formula & theory & remark & n-type Schottky barrier height [eV] \\
\hline
Y₂In on GaN(101̄0) & ML-r²SCAN with HSE06 band edges & this method failed a lab check & 0.9 \\
IrO₂ on Ge(111) & ML-r²SCAN with HSE06 band edges & this method failed a lab check & 0.5 \\
YNi on β-Ga₂O₃(100) & ML-r²SCAN with HSE06 band edges & this method failed a lab check & 0.0 \\
Rh₂Sn on β-Ga₂O₃(100) & ML-r²SCAN with HSE06 band edges & this method failed a lab check & 0.6 \\
Yb3Si5 on diamond(111) & ML-r²SCAN with HSE06 band edges & this method failed a lab check & 4.2 \\
TiCu₂Al on 4H-SiC(0001̄) & ML-r²SCAN with HSE06 band edges & this method failed a lab check & 1.6 \\
ScH₂ on F-terminated diamond(001) & ML-r²SCAN with HSE06 band edges & this method failed a lab check & 0.5 \\
Ir2Si on BAs(001) & ML-r²SCAN with HSE06 band edges & this method failed a lab check & 1.4 \\
ReB₂ on 3C-SiC(001) & ML-r²SCAN with HSE06 band edges & this method failed a lab check & 0.3 \\
Cr₃Ge on F-terminated diamond(111) & ML-r²SCAN with HSE06 band edges & this method failed a lab check & 0.6 \\
TiPdGe on Ga₂AsP(110) & ML-r²SCAN with HSE06 band edges & this method failed a lab check & 1.0 \\
MgCu₂ on ZnSe(001) & ML-r²SCAN with HSE06 band edges & this method failed a lab check & 0.7 \\
ZrAg on AlGaAs₂(001) & ML-r²SCAN with HSE06 band edges & this method failed a lab check & 0.7 \\
ZrGe₂ on diamond(001) & ML-r²SCAN with HSE06 band edges & this method failed a lab check & 4.0 \\
VP₄ on 4H-SiC(0001̄) & ML-r²SCAN with HSE06 band edges & this method failed a lab check & 1.2 \\
SrSi on O-terminated diamond(001) & ML-r²SCAN with HSE06 band edges & this method failed a lab check & 3.2 \\